Estimates for ideal, clean interfaces

At the ML-predicted r²SCAN+rVV10 level, tantalum hemicarbide (01-11) [P-3m1] on barium ditelluride (101) [I4/mcm] (remark: this method failed a lab check: work of separation) shows a work of separation of 2.19 J/m².

According to ML-predicted r²SCAN+rVV10, vanadium nitride (100) [Fm-3m] on barium molybdate (101) [I4_1/a] (remark: this method failed a lab check: work of separation) has a work of separation of 0.49 J/m².

According to ML-predicted r²SCAN+rVV10, P21/m Nb2Se3(10-1) on I4/mmm MoSi2(001) has a work of separation of 0.91 J/m².

At the ML-predicted r²SCAN+rVV10 level, Sr2Nb5O9(001) [P4/mmm] on V3S(110) [I-42m] shows a work of separation of 1.98 J/m².

At the ML-predicted r²SCAN+rVV10 level, YIr2(100) [Fd-3m] on niobium-germanium(111) [Pm-3n] shows a work of separation of 4.26 J/m².

At the ML-predicted r²SCAN+rVV10 level, P-62m Pt2Ge(10-10) on P4/mbm Hf3Si2(110) shows a work of separation of 4.97 J/m².

According to ML-predicted r²SCAN+rVV10, germanium selenide (100) [Pnma] on lead telluride (100) [Fm-3m] has a work of separation of 0.42 J/m².

At the ML-predicted r²SCAN+rVV10 level, YPt2(110) [Fd-3m] on copper tantalum selenide (100) [P-43m] (remark: this method failed a lab check: work of separation) shows a work of separation of 1.36 J/m².

According to ML-predicted r²SCAN+rVV10, Pd3Te2(110) [Cmcm] on diiridium phosphide (111) [Fm-3m] has a work of separation of 2.61 J/m².

According to ML-predicted r²SCAN+rVV10, dimolybdenum boride (001) [I4/mcm] on NaInS2(10-14) [R-3m] (remark: this method failed a lab check: work of separation) has a work of separation of 2.59 J/m².

According to ML-predicted r²SCAN+rVV10, sodium(111) [Im-3m] on titanium(0001) [P6_3/mmc] has a work of separation of 1.24 J/m².

According to ML-predicted r²SCAN+rVV10, NbRh3(100) [Pm-3m] on LiGa(100) [Fd-3m] has a work of separation of 3.5 J/m².

According to ML-predicted r²SCAN+rVV10, lanthanum tristannide (111) [Pm-3m] on Ba2NF(01-12) [R-3m] (remark: this method failed a lab check: work of separation) has a work of separation of 0.51 J/m².

At the ML-predicted r²SCAN+rVV10 level, yttrium chromite (110) [Pnma] on LiRhO2(0001) [R-3m] shows a work of separation of 1.33 J/m².

According to ML-predicted r²SCAN+rVV10, Fd-3m MgCu2(110) on Cmce CoGe2(201) has a work of separation of 2.6 J/m².

At the ML-predicted r²SCAN+rVV10 level, potassium(110) [Im-3m] on potassium lanthanum sulfide (10-14) [R-3m] (remark: this method failed a lab check: work of separation) shows a work of separation of 0.33 J/m².

According to ML-predicted r²SCAN+rVV10, P-3m1 Ta2C(01-11) on Pca21 PtGeSe(010) (remark: this method failed a lab check: work of separation) has a work of separation of 2.04 J/m².

According to ML-predicted r²SCAN+rVV10, Fm-3m ScS(100) on Fm-3m Pb(111) has a work of separation of 0.63 J/m².

At the ML-predicted r²SCAN+rVV10 level, Pm-3m SrMg(111) on Cmc21 MoP2(010) shows a work of separation of 1.98 J/m².

According to ML-predicted r²SCAN+rVV10, platinum(II) sulfide (100) [P4_2/mmc] on Ge2As2Te5(0001) [P-3m1] has a work of separation of 1.14 J/m².

At the ML-predicted r²SCAN+rVV10 level, Nb5Se4(100) [I4/m] on molybdenum disilicide (101) [I4/mmm] shows a work of separation of 1.11 J/m².

At the ML-predicted r²SCAN+rVV10 level, lead(100) [Fm-3m] on zirconium disilicide (010) [Cmcm] shows a work of separation of 1.94 J/m².

At the ML-predicted r²SCAN+rVV10 level, zirconium diselenide (0001) [P-3m1] on tin dioxide (100) [P4_2/mnm] shows a work of separation of 0.3 J/m².

According to ML-predicted r²SCAN+rVV10, ThNi2(0001) [P6/mmm] on nickel(111) [Fm-3m] has a work of separation of 4.36 J/m².